Machine-learning estimates (not simulated directly):

When AgTe<sub>2</sub>S<sub>4</sub> in #12 is calculated with ML-r2SCAN meta-GGA, the Drude plasma frequency is 2.28 eV.